# Estimates from a network trained on simulations for possibly hypothetical materials

Calculations on an YZn₁₂ contact to AlGaN₂(0001̄) with ML-r²SCAN with HSE06 band edges (remark: this method failed a lab check) yield an n-type Schottky barrier of 2.20 eV. Calculations on Eu3Zr2SnAu2 (Cc) with ML-r²SCAN yield a plasma energy ħω_p of 1.47 eV. With ML-r²SCAN+rVV10, we obtain for Rb3Cu2F7 (Ccce) a mh of 3.6 m_0. Calculations on the interface of Ge with Sn₀.₀₆₂₅Si₀.₉₃₇₅, coherently strained to (001)-oriented Sn with ML-HSE06 + spin-orbit coupling (remark: this method failed a lab check) yield a valence band offset of Ge with respect to Si₀.₉₃₇₅Sn₀.₀₆₂₅ of 0.39 eV. Calculations on the Ga–Zr antisite pair in Ga₃WZr₃ (#227) (charge: 0) with ML-r²SCAN yield a formation energy of a close antisite pair of 2.34 eV. With ML-r²SCAN+rVV10, we obtain for Bi₂O₂Se(112) (I4/mmm) covered by Na₃AgO₂(001) (Ibam) (remark: this method failed a lab check) a work of separation (WoS) of 1.03 J/m². Calculations on amorphous As₅₉Se₄₁ (at.%) with ML-r²SCAN+rVV10 (remark: a learned potential made the glass) yield a Young modulus of 17.3 GPa. Calculations on Ti37TcN20 (Cm) with ML-r²SCAN yield an E_f of -1.46 eV atom⁻¹. Calculations on Cd₃K₂Te₄ (#72) with ML-r²SCAN yield a shear modulus of elasticity of 8.7 GPa. Calculations on the (010) surface of CaAl2S4 (P21/m) with ML-r²SCAN+rVV10 yield an ionisation energy of 5.97 eV. With ML-HSE, we obtain for Bi₂BrGdO₄ (#123) a predicted energy gap of 2.28 eV. With ML-r²SCAN, we obtain for DyFeO₈Sc₂ (#1) a high-frequency dielectric constant of 6.75. Calculations on the interface between Ta₃Mn and a-Al₂O₃, with 2 O/nm² at the interface with ML-r²SCAN (remark: a learned potential made the glass) yield an ideal work of separation with unrelaxed surfaces of 2.62 J/m². With ML-HSE, we obtain for Gd₈Nb₇O₃₂V (#5) a predicted energy gap of 4.89 eV. Calculations on Ag₂HgIn₂S₅ (#20) with ML-r²SCAN yield an ion-clamped dielectric constant (r²SCAN) of 7.36. Calculations on Au₄In₂IrSn₄ (#217) with ML-HSE yield a predicted energy gap of 0.00 eV. Calculations on C₁₆H₁₅ClN₂O₆ (#2) with ML-HSE yield a predicted energy gap of 3.16 eV. With ML-HSE, we obtain for a (102̄) slab of Al₄BaBi₂O₁₀ (#14) (from the bulk band edges) an ionisation energy of 6.72 eV. Calculations on As₂Ca₂O₅ (#62) with ML-r²SCAN (remark: without LO-TO splitting) yield a top zone-centre optical mode of 814 cm^-1. Calculations on the 1L MoTe₂/Ag(111) interface with ML-r²SCAN+rVV10 yield a work of separation without relaxation of 0.78 J/m². Calculations on the interface of In₀.₁₈₇₅Ga₀.₈₁₂₅As₀.₃₁₂₅Sb₀.₆₈₇₅ with Zn₀.₂₅Cd₀.₄₃₇₅Mg₀.₃₁₂₅Se, coherently strained to (001)-oriented AlP₀.₂₅Sb₀.₇₅ with ML-HSE06 + spin-orbit coupling (remark: this method failed a lab check) yield a conduction band offset of Zn₀.₂₅Cd₀.₄₃₇₅Mg₀.₃₁₂₅Se with respect to In₀.₁₈₇₅Ga₀.₈₁₂₅As₀.₃₁₂₅Sb₀.₆₈₇₅ of 0.01 eV. With ML-GGA-PBEsol, we obtain for Cr₃Ge (#42) an intrinsic resistivity at 300 K of 88 μΩ-cm. With ML-HSE, we obtain for a (110) slab of O₅Pr₂Zr (#63) (from the bulk band edges) (remark: 4f levels left out) an ionisation energy of 6.35 eV. Calculations on a (110) slab of Se₁₀Y₇ (#82) with ML-RPBE yield a ΔE_N (RPBE) of -0.72 eV.